Estimates, from a fitted model

Columns: ML-estimated linear thermal expansion coefficient [10⁻⁶/K]; ML-estimated formation enthalpy [eV/at.]; ML-estimated tensile modulus [gigapascals]; ML-estimated coefficient of thermal conductivity [W/(m K)]; ML-estimated hardness H [GPa]
K₁₁O₃ is 46.8 -0.75 6.9 37.2 0.386
Er₀.₇La₀.₃ is 10.3 -0.06 54 8.2 0.59
BaYAlO4 (I4mm) is 10.0 -3.59 190 2.75 8.7
LiTm(WO₄)₂ is 10.0 -2.69 110 2.82 5.0
Sc₀.₉Zr₀.₁Al₃ is 15.4 -0.48 160 65 1.95
Mo₆Ge₂B is 7.8 -0.25 320 16.7 12.0
Sm₂CuS₄ is 11.5 -1.83 90 1.26 3.62
Tb₂Cr₂Ga₈Si₂C₁₁ is 8.3 -0.13 220 7.1 10.6